Au4 Sn6 Y1 (space group I$\bar{4}$2m, tetragonal), (110) face by an ML model of the study of adsorption in HSE06+D4 (starting from r2SCAN's structures) → adsorption energy of H by HSE06+D4 -0.14 eV
DyNiAu4 (space group Cmcm), (112) surface by ML-r2SCAN → adsorption energy of C by r2SCAN 2.97 eV